A fitted model's guesses for materials that may not exist (not simulated directly).

Crystal  Space group  Case  Method  Remark  Result
SrZr0.25Ge0.75O3/Sr0.5Pb0.5TiO3 on NaNbO3(001)  -  -  an ML model of a dielectric-dependent hybrid + spin-orbit coupling  this method failed a lab check  VBM of SrZr₀.₂₅Ge₀.₇₅O₃ relative to Sr₀.₅Pb₀.₅TiO₃ -1.30 eV
rhombohedral AgBa₂Br₆Na  No. 146  -  ML-DFT-HSE06  -  estimated bandgap energy 4.44 eV
cubic BeCd₃S₄  No. 215  lithium atom occupying a beryllium lattice site, in the growth that favours it most  ML-r2SCAN with HSE06 band edges  further charges may be stable  defect formation energy at mid-gap 0.09 eV
HfRh–β-Ga₂O₃(001) interface  -  -  ML-DFT-r2SCAN  -  interfacial energy γ -2.38 J m-2